interface of β-Al1.25In0.25Ga0.5O3 with β-Al1.5Ga0.5O3 on a (010) β-AlGaO3 substrate | an ML model of a dielectric-dependent hybrid with spin–orbit coupling (remark: this method failed a lab check) | conduction-band offset (β-Al1.5Ga0.5O3 minus β-Al1.25In0.25Ga0.5O3) 0.84 eV
ordered BeTe0.75Se0.25 [I-42m], temperature: 300 | ML-r2SCAN+rVV10 | direction-averaged phonon thermal conductivity of the isotopically pure crystal at room temperature from the Boltzmann transport equation with r2SCAN 60 W/(m K)